Estimates for ideal, clean interfaces

[ML-r2SCAN+rVV10] PbO(100) with a KTbS2(10-14) overlayer: interfacial work of separation = 0.33 J/m2
[ML-r2SCAN+rVV10] AuBr(001) with a MnTe(10-10) overlayer: interfacial work of separation = 0.23 J/m2